These calculated values have been blurred a little, so none is exact.

Checked the approximate hybrid DFT (HSE06) transition level below conduction band (+1/0) for a substitutional Be impurity at the Si site complexed with F in an interstitial position in 4H-silicon carbide (remark: the host may rearrange around Be_Si–F_i(+1); Be_Si–F_i can rearrange into a lower defect) and got 2.87 eV.
Here the transition level below conduction band (+1/0) for F on O's site next to Sr on La's site in hexagonal La2O3 (P-3m1) is given by approximate hybrid DFT (HSE06) as 5.04 eV.
The value we adopt for the approximate hybrid DFT (HSE06) transition level below conduction band (0/-1) of O on N's site next to a vacancy of Ga in wurtzite GaN (P63mc) is about 1.94 eV.
Approximate hybrid DFT (HSE06) transition level below conduction band (0/-2) for C on O's site next to C on O's site in monoclinic ZrO2 (P21/c) (remark: a level of C_O–C_O may be missing): about 1.3 eV.
Approximate hybrid DFT (HSE06) transition level below conduction band (0/-2) for Sr on Zr's site next to Sr on Zr's site in monoclinic ZrO2 (P21/c) (remark: the host may rearrange around Sr_Zr–Sr_Zr(0); the host may rearrange around Sr_Zr–Sr_Zr(-2)): about 4.1 eV.
The entry for Ga on Al's site next to a vacancy of Al in wurtzite AlN (P63mc) (remark: Ga_Al–v_Al can rearrange into a lower defect) records the approximate hybrid DFT (HSE06) transition level below conduction band (0/-1) as 3.44 eV.
System: Sc on Al's site next to Zr on Al's site in wurtzite AlN (P63mc); functional: approximate hybrid DFT (HSE06); transition level below conduction band (0/-1): about 0.99 eV.
For the transition level below conduction band (0/-1) for a substitutional Mg impurity at the In site complexed with F in an interstitial position in bixbyite indium oxide (remark: Mg_In–F_i(0) can rearrange into a lower defect; Mg_In–F_i can rearrange into a lower defect), the approximate hybrid DFT (HSE06) value is 1.77 eV.
The entry for a substitutional Si impurity at the Hf site complexed with Li in an interstitial position in m-hafnium oxide records the approximate hybrid DFT (HSE06) transition level below conduction band (+1/-1) as about 1.56 eV.
Within the approximate hybrid DFT (HSE06) approximation, the transition level below conduction band (+1/0) for a substitutional F impurity at the O site complexed with a substitutional La impurity at the Zr site in HZO (Pc, chemically ordered alloy) takes the value 4.68 eV.
Here the transition level below conduction band (+1/0) for a substitutional B impurity at the Ga site in wurtzite gallium nitride (P6_3mc) is given by approximate hybrid DFT (HSE06) as 2.78 eV.
For the transition level below conduction band (+4/+3) for Cl on C's site next to N on C's site in 4H-SiC (P63mc) (remark: Cl_C–N_C(+4) may not be converged), the approximate hybrid DFT (HSE06) value is 2.59 eV.
Next is C on B's site next to Si on B's site in BN (F-43m), where approximate hybrid DFT (HSE06) puts the transition level below conduction band (+2/0) at 1.76 eV.
With exchange and correlation described by approximate hybrid DFT (HSE06), the transition level below conduction band (-1/-2) for Ca on Zr's site next to Cl on O's site in monoclinic ZrO2 (P21/c) is 0.50 eV.
In approximate hybrid DFT (HSE06), the transition level below conduction band (+1/0) associated with Se at a substitutional site complexed with O in an interstitial position in diamond cubic silicon (Fd-3m) is 0.75 eV.
Method: approximate hybrid DFT (HSE06); property: transition level below conduction band (+1/-1); structure: a substitutional S impurity at the O site complexed with a substitutional Y impurity at the Hf site in monoclinic hafnium oxide (remark: a level of S_O–Y_Hf may be missing); value: about 4.05 eV.
For the transition level below conduction band (0/-1) of Al on Ge's site next to a vacancy of O in alpha-quartz GeO2 (P3121), approximate hybrid DFT (HSE06) yields 1.4 eV.
The approximate hybrid DFT (HSE06) functional places the transition level below conduction band (0/-1) for a substitutional Cl impurity at the S site complexed with a W monovacancy in 2H-tungsten disulfide (P6_3/mmc) at about 1.54 eV.
